Surrogate-model predictions

Pd(001) on top of C54-structured TiSi2(111) was studied in ML-estimated r2SCAN+rVV10 (remark: this method has passed no lab check, and failed one on pairs that react), where its W_sep equals 4.3 J/m2.
Within ML-estimated r2SCAN+rVV10, a L10 MnPt(001)/zinc-blende ZnTe(100) stack (remark: this method failed a lab check: work of separation) is found to have a W_sep of 1.6 J/m2.
a face-centered cubic Ni(110)/cubic AgBr(110) stack was studied in ML-estimated r2SCAN+rVV10 (remark: this method failed a lab check: work of separation), where its W_sep equals 1.6 J/m2.
R-3m Ti5Al2C3(0001) on P-3m1 MgBe2N2(0001) was studied in ML-estimated r2SCAN+rVV10 (remark: this method failed a lab check: work of separation), where its W_sep equals 3.3 J/m2.